crystal; space group; system; theory; remark; result
non-crystalline lanthanum aluminum tantalum oxide (La/(La+Al+Ta) = 0.44, Ta/(La+Al+Ta) = 0.11); -; -; ML-r2SCAN+rVV10; a learned potential made the glass; modulus of elasticity 95 GPa
monoclinic MnGa2O4; No. 7; -; ML-r2SCAN+U; -; estimated energy band gap 1.56 eV
monoclinic Mn5CuAl6; No. 10; -; ML-r2SCAN meta-GGA; -; E_form -0.28 eV per atom
Ba3Sr3Mg6Sb5P5; P-3m1; -; ML-r2SCAN+rVV10; without LO-TO splitting; highest phonon wavenumber at q = 0 (without LO–TO splitting) 351 cm-1
Nb3Au2 on InGaP2(110); -; -; ML-r2SCAN with HSE06 band edges; this method failed a lab check; Ec − EF at the interface 0.87 eV
hexagonal Ca4OBr6; No. 186; -; ML-r2SCAN and r2SCAN+rVV10; -; static k value 9.1
cubic Ba3PbO; No. 221; (100) slab; ML-RPBE; -; N adsorption energy (RPBE) 0.11 eV
AgSnO(AsO4); C2/c; interstitial H; ML-HSE06 hybrid DFT; further charges may be stable; transition level ε(+/0) measured from the VBM 2.30 eV
InAs/In0.3125Al0.6875As0.875P0.125 on InP(001); -; -; ML-HSE06 + spin-orbit coupling; this method failed a lab check; barrier height for holes going from InAs to In0.3125Al0.6875As0.875P0.125 0.45 eV
orthorhombic Ca2MgSi3; No. 69; (110) slab; ML-r2SCAN meta-GGA; -; surface energy 0.78 J/m2
Al0.9Si0.1N1.03/GaN stack; -; -; ML-r2SCAN with hybrid band edges; "a learned potential made the glass; this method failed a lab check"; conduction-edge offset (barrier for electrons) 1.13 eV
orthorhombic CdCu3Si2P11; No. 64; -; ML-r2SCAN meta-GGA; -; optical dielectric constant calculated with r2SCAN 13.0